Estimated by a model fitted to DFT

At the surrogate r2SCAN+rVV10 level, Im-3m Mo(110) on P42/mnm MgF2(101) (remark: this method failed a lab check: work of separation) shows a work of separation of 0.81 J/m².

According to surrogate r2SCAN+rVV10, Cu(100) (Fm-3m) grown on LaPt2(111) (Fd-3m) has a work of separation of 2.83 J/m².

According to surrogate r2SCAN+rVV10, Cmcm Gd3NbO7(010) on Cmc21 Bi2GeO5(100) has a work of separation of 1.53 J/m².

According to surrogate r2SCAN+rVV10, LiPb(10-11) (R-3m) grown on W5Si3(100) (I4/mcm) has a work of separation of 2.05 J/m².

At the surrogate r2SCAN+rVV10 level, Ti(0001) on RuO2(110) (rutile structure) (remark: this method has passed no lab check, and failed one on pairs that react) shows a work of separation of 7.17 J/m².

At the surrogate r2SCAN+rVV10 level, Sr2Ru3O10(100) (C2/m) grown on ScAl3(110) (Pm-3m) shows a work of separation of 3.5 J/m².

At the surrogate r2SCAN+rVV10 level, B(10-11) (R-3m) grown on NiTiO3(0001) (R-3) shows a work of separation of 3.14 J/m².

At the surrogate r2SCAN+rVV10 level, Pmmn CuTe(001) on I41/amd Sn(100) shows a work of separation of 0.39 J/m².

At the surrogate r2SCAN+rVV10 level, MgTe(10-10) (P6_3mc) grown on C(111) (Fd-3m) shows a work of separation of 1.54 J/m².

According to surrogate r2SCAN+rVV10, PtGe2(101) (Pnnm) grown on Rh(111) (Fm-3m) has a work of separation of 3.39 J/m².

At the surrogate r2SCAN+rVV10 level, LaRu2(111) (Fd-3m) grown on SiO2(10-10) (P3_221) (remark: this method failed a lab check: work of separation) shows a work of separation of 3.15 J/m².

At the surrogate r2SCAN+rVV10 level, FeSn(0001) (P6/mmm) grown on LiO(0001) (P6_3/mmc) (remark: this method failed a lab check: work of separation) shows a work of separation of 0.75 J/m².